formula	space group	case	theory	remark	result
amorphous Si57Ta38Mg5 oxide	-	-	ML-r2SCAN meta-GGA	a learned potential made the glass	form. energy -2.93 eV per atom
Sr2NiGa3	Pmm2	-	ML-r2SCAN meta-GGA	-	intraband plasma frequency 3.98 eV
Al<sub>2</sub>OSn (110)	I-42d	-	ML-r2SCAN meta-GGA	-	work function Φ 4.31 eV
Ba3LaAs3Pd3Au	I4/mmm	-	ML-HSE06 hybrid DFT	-	predicted E<sub>gap</sub> 0.00 eV
TaMnIn2OsGe	Cmc21	(010) surface	ML-r2SCAN+rVV10	-	surface energy per unit area 1.36 J/m^2
bilayer TaFe<sub>2</sub>Te<sub>2</sub>	-	-	ML-r2SCAN+rVV10	this method failed a lab check	work of adhesion (W<sub>ad</sub>) 0.370 J/m^2
Ni<sub>3</sub>P (100) [I-4]/Bi<sub>2</sub>Te<sub>3</sub> (0001) [R-3m]	-	-	ML-r2SCAN+rVV10 with HSE06 band edges	this method failed a lab check	n-type Schottky barrier height -0.60 eV
Ce<sub>2</sub>K<sub>6</sub>O<sub>7</sub>	C2/c	-	ML-r2SCAN+U	-	compression modulus 51.7 GPa
ScAl<sub>3</sub> (100) [Pm-3m]/GeAsSe (001) [Pnna]	-	-	ML-r2SCAN+rVV10	this method failed a lab check	ideal work of separation (W<sub>sep</sub>) 1.12 J/m^2
Ge<sub>28</sub>Hf<sub>35</sub>Mo<sub>2</sub>Ti	R-3m	-	ML-r2SCAN meta-GGA	-	intraband plasma frequency 2.17 eV
Cs<sub>4</sub>La<sub>3</sub>S<sub>8</sub>Y	R-3m	-	ML-HSE06+D3	-	predicted E<sub>gap</sub> 3.21 eV
As<sub>16</sub>S<sub>9</sub>Sb<sub>48</sub>Se<sub>3</sub>	C2/c	-	ML-r2SCAN meta-GGA	-	shear modulus 14.5 GPa